AlSe3 (P1) | ML-DFT (r2SCAN) | bulk modulus B 14.8 GPa
LaScHg (R3m, no. 160) | ML-DFT (r2SCAN) | bulk modulus B 54 GPa
LaRh2Si2N (C2/c) | ML-DFT (r2SCAN) | bulk modulus B 170 GPa
Ga₅Ge₂ (C2/m, no. 12) | ML-DFT (r2SCAN) | bulk modulus B 57 GPa